{"compound": "Ti2AlC(0001)/Zr3O(10-11)", "method": "ML-r²SCAN+rVV10", "remark": "this method failed a lab check", "work of separation [J/m²]": 3.26}
{"compound": "La2Si2O7(011)/BaSnO3(100), lattice match 3", "method": "ML-r²SCAN+rVV10", "remark": "this method failed a lab check", "work of separation [J/m²]": 1.43}
{"compound": "NbGe2(10-10)/PaIr3(100)", "method": "ML-r²SCAN+rVV10", "remark": "this method failed a lab check", "work of separation [J/m²]": 4.74}
{"compound": "GeS(001)/CuBS2(101)", "method": "ML-r²SCAN+rVV10", "remark": "this method failed a lab check", "work of separation [J/m²]": 0.71}
{"compound": "P-6m2 TaN(10-10) on P4/mmm PdHg(111)", "method": "ML-r²SCAN+rVV10", "remark": "this method failed a lab check", "work of separation [J/m²]": 1.47}
{"compound": "HfTe2(0001)/rhombohedral Al2O3(01-12), lattice match 2", "method": "ML-r²SCAN+rVV10", "remark": "this method failed a lab check", "work of separation [J/m²]": 0.36}
{"compound": "cubic C(111)/CaAl4O7(100)", "method": "ML-r²SCAN+rVV10", "remark": "this method failed a lab check", "work of separation [J/m²]": 1.52}
{"compound": "Pm-3m ScAl3(100) on P3221 SiO2(10-10)", "method": "ML-r²SCAN+rVV10", "remark": "this method failed a lab check", "work of separation [J/m²]": 2.56}